# A fitted model's guesses for real and hypothetical materials

| crystal | space group | case | theory | remark | result |
|---|---|---|---|---|---|
| BaSrPb2O6 | Pmn21, #31 | Nb dopant on a Sr site (Nb_Sr) | ML-DD-RSH-CAM | further charges may be stable | transition level ε(0/−) measured from the VBM 2.50 eV |
| amorphous Mo51Zn49 oxynitride with 50% N | - | - | ML-r2SCAN+rVV10 | a learned potential made the glass | E 97 GPa |
| X2 oxyorthosilicate-type Y2SiO5(001)–CuPd(110) interface | - | - | ML-r2SCAN+rVV10 | this method failed a lab check | work of separation W_sep 1.10 J/m² |
| Be6SiO8 | Cmc21, #36 | Bi dopant on a Be site (Bi_Be) | ML-DD-RSH-CAM | further charges may be stable | transition level ε(+/0) measured from the VBM 6.86 eV |
| IrPd2 | P-31m, #162 | - | ML-r2SCAN, quasi-harmonic to first order | - | α_V/3 at room temperature (r2SCAN) 10.0 10⁻⁶/K |
| Zr2Si4S3 | Immm, #71 | - | ML-r2SCAN meta-GGA | - | bulk modulus 88 GPa |
| ordered ZnTe0.5Se0.5 | I-42d, #122 | Li dopant on a Zn site (Li_Zn) | ML-r2SCAN+rVV10 with HSE06 band edges | further charges may be stable | transition level ε(0/−) measured from the VBM 0.07 eV |
| Mg5Ir2(0001) | P63/mmc, #194 | - | ML-r2SCAN meta-GGA | - | electron work function 3.36 eV |
| Hf3O5 | P21/c, #14 | O self-interstitial (O_i), growth conditions giving the lowest defect formation energy | ML-r2SCAN with HSE06 band edges | further charges may be stable | formation energy for E_F in the middle of the band gap 0.84 eV |
| Co9Al(010) | Cmmm, #65 | - | ML-RPBE | - | DFT (RPBE) adsorption energy for N* -0.45 eV |
| VAl3 | I4/mmm | (211) surface | ML-r2SCAN meta-GGA | - | electron work function 4.26 eV |
| La2Mn6VNiRhO18 | C2 | - | ML-r2SCAN+U | - | estimated band gap E_g 0.84 eV |
| amorphous Si21As28Sb7Se44 | - | - | ML-r2SCAN with HSE06's shift | a learned potential made the glass; this method failed a lab check | estimated optical gap E_opt from Tauc extrapolation 1.58 eV |
| Cs4SnO4 | C2/m, #12 | - | ML-r2SCAN meta-GGA | - | modulus of elasticity in shear 9.5 GPa |
| Cd0.8125Zn0.1875Se/In0.75Ga0.25As0.5P0.5 interface, (001) orientation, at the in-plane lattice constant of Zn0.25Cd0.75Se | - | - | ML-HSE06 + spin-orbit coupling | this method failed a lab check | conduction band offset (second layer relative to the first layer) -0.02 eV |
| Bi2Se2S | R3m | Pb on Bi's site, in the growth that favours it most | ML-r2SCAN+rVV10 with HSE06 band edges | further charges may be stable | formation energy for E_F in the middle of the band gap 0.27 eV |